Output of a DFT surrogate for possibly hypothetical materials (not simulated directly)

1. TiMn₃Au₄C₂ [P4/mmm]: ML-r2SCAN+rVV10 predicted E_gap 0.00 eV
2. CaYGaGe [Amm2]: ML-r²SCAN predicted E_gap 0.00 eV
3. K₂Zr₃N₄Te [P4/nmm]: ML-r2SCANh predicted E_gap 1.36 eV
4. Sr₁₁Al₁₆In₅Au₂ [Pmc2₁]: ML-r²SCAN predicted E_gap 0.00 eV
5. BaPtAu₄ [P-6m2]: ML-r²SCAN predicted E_gap 0.00 eV
6. RbPdF₄ [C2/c]: ML-r²SCAN predicted E_gap 0.85 eV
7. Zr₂ZnAl₂ [C2/m]: ML-r²SCAN predicted E_gap 0.00 eV
8. Cu₃Ni₃Pd₈O₄ [C2/m]: ML-r²SCAN predicted E_gap 0.00 eV
9. Ba₂Sr₃CaTe₆ [C2/m]: ML-r2SCAN+rVV10 predicted E_gap 1.94 eV
10. Cs3TlCe2Se6 [C2/m]: ML-r2SCAN+rVV10 predicted E_gap 0.52 eV
11. YbZrMn₃P₃ [P3]: ML-optB88-vdW predicted E_gap 0.00 eV
12. BaAu₂SiSe₄ [I222]: ML-r²SCAN predicted E_gap 1.00 eV